Surrogate-model predictions

| formula | space group | case | method | remark | result |
|---|---|---|---|---|---|
| InGaZnO4 | P2/m, monoclinic | complex formed by substitutional Sc on the Ga site and substitutional Sc on the Ga site, an ordered alloy | ML-estimated HSE06 | - | binding energy (positive if they attract) (between neutral defects) 0.05 eV |
| alpha-quartz GeO2 | P3121, trigonal | complex formed by substitutional In on the Ge site and substitutional Si on the O site | estimated HSE06 | - | binding energy (positive if they attract) (Fermi level at mid-gap) 2.38 eV |
| Si | - | complex formed by a Pd substitutional and a Cr interstitial defect | estimated HSE06 | - | binding energy (positive if they attract) (Fermi level at mid-gap) 1.07 eV |
| CaF2 | Fm-3m, cubic | complex formed by substitutional O on the F site and substitutional Ti on the Ca site | ML-estimated HSE06 | shallow levels aren't counted | transition level below conduction band (0/-1) 2.21 eV |
| ceria (CeO2) | Fm-3m | Be on Ce's site next to interstitial N | ML-predicted HSE06 | shallow levels aren't counted | transition level above valence band (+3/+1) 1.29 eV |
| sinoite (Si2N2O) | - | complex formed by a vacancy on the O sublattice and a Cu interstitial defect | ML-predicted HSE06 | - | binding energy (positive if they attract) (between neutral defects) 2.22 eV |
| ZrO2 | P21/c, monoclinic | Mo_i migration, monoclinic, net charge +6 | ML-HSE06 | - | migration barrier 2.18 eV |
| AlN | - | complex formed by a H interstitial defect and a Li interstitial defect | ML-estimated HSE06 | - | binding energy (positive if they attract) (Fermi level at mid-gap) 0.11 eV |
| monoclinic HfO2 | P21/c | Li on Hf's site next to interstitial O | surrogate HSE06 | shallow levels aren't counted | transition level above valence band (-3/-5) 3.23 eV |
| GaN | - | complex formed by substitutional Hf on the Ga site and a Cr interstitial defect | surrogate HSE06 | - | binding energy (positive if they attract) (Fermi level at mid-gap) -0.32 eV |
| 4H-SiC | P63mc, hexagonal | complex formed by substitutional Ag on the C site and a Si-on-C antisite | estimated HSE06 | shallow levels aren't counted | transition level above valence band (+1/0) 1.17 eV |
| tetragonal SrTiO3 | - | complex formed by substitutional Ga on the Ti site and a vacancy on the Sr sublattice | ML-estimated HSE06 | shallow levels aren't counted | transition level above valence band (-1/-3) 0.83 eV |
| ZnO | - | complex formed by substitutional Br on the O site and a Mn interstitial defect | ML-estimated HSE06 | - | binding energy (positive if they attract) (Br_O(+1) + Mn_i(0) → Br_O–Mn_i(+1)) -0.04 eV |
| bromellite (BeO) | - | complex formed by substitutional Mo on the Be site and a vacancy on the O sublattice | estimated HSE06 | shallow levels aren't counted | transition level above valence band (+1/0) 5.33 eV |
| Al2O3 | C2/m, monoclinic | Co_i migration, θ-phase, singly positive | ML-estimated r2SCAN | - | migration barrier 0.29 eV |
| MgO | Fm-3m | N on O's site next to Re on Mg's site | surrogate HSE06 | shallow levels aren't counted | transition level above valence band (0/-1) 5.57 eV |
| BN | F-43m | S on N's site next to interstitial Cl | estimated HSE06 | - | binding energy (positive if they attract) (S_N(+1) + Cl_i(-1) → S_N–Cl_i(0)) 1.18 eV |
| α-quartz SiO2 | P3221 | N on O's site next to Y on Si's site | estimated HSE06 | shallow levels aren't counted | transition level below conduction band (0/-1) 4.24 eV |
| cubic In2O3 | - | complex formed by substitutional I on the O site and substitutional Sn on the In site | ML-HSE06 | - | binding energy (positive if they attract) (I_O(+1) + Sn_In(+1) → I_O–Sn_In(+2)) -0.55 eV |
| 2H-WSe2 | - | complex formed by substitutional Be on the W site and a Mn interstitial defect | estimated HSE06 | shallow levels aren't counted | transition level above valence band (-1/-2) 1.1 eV |
| TiO2 | P42/mnm, tetragonal | Ta_i migration, rutile, net charge +5 | estimated r2SCAN | - | migration barrier 1.33 eV |
| C | Fd-3m | vacancy of C next to interstitial F | surrogate HSE06 | shallow levels aren't counted | transition level above valence band (-2/-3) 4.9 eV |
| ZrSiO4 | I41/amd, tetragonal | complex formed by substitutional Ca on the Zr site and substitutional P on the Zr site | ML-HSE06 | shallow levels aren't counted | transition level above valence band (+2/+1) 0.13 eV |
| Sc2O3 | Ia-3, cubic | La_i migration, bixbyite, triply positive | ML-r2SCAN | - | migration barrier 2.28 eV |
| HfSiO4 | I41/amd, tetragonal | diffusion of the P_O-V_O complex, zircon-type, triply positive | estimated r2SCAN | - | migration barrier 2.5 eV |
| Cu2O | Pn-3m, cubic | N_i migration, cuprite, singly positive | ML-predicted r2SCAN | - | migration barrier 1.19 eV |
| ordered Si0.5Ge0.5 | F-43m, cubic | Ta_i migration, ordered zinc-blende, doubly positive | surrogate r2SCAN | - | migration barrier 2.24 eV |
| InP | - | complex formed by substitutional Si on the P site and a Cr interstitial defect | ML-HSE06 | shallow levels aren't counted | transition level below conduction band (+1/0) 0.51 eV |
| CdTe | - | diffusion of the Si_Cd-V_Cd complex, doubly negative | ML-r2SCAN | - | migration barrier 1.75 eV |
| ZnSe | - | Co_i migration, triply positive | ML-r2SCAN | - | migration barrier 0.85 eV |
| HfZrO4 | Pc | Ta on Hf's site next to interstitial Na, an ordered alloy | ML-HSE06 | - | binding energy (positive if they attract) (Ta_Hf(+1) + Na_i(+1) → Ta_Hf–Na_i(+2)) 0 eV |
| CuAu-I ordered In0.5Ga0.5As | P-4m2, tetragonal | complex formed by substitutional Ba on the In site and substitutional Ti on the In site, an ordered alloy | ML-predicted HSE06 | - | binding energy (positive if they attract) (Fermi level at mid-gap) 0.44 eV |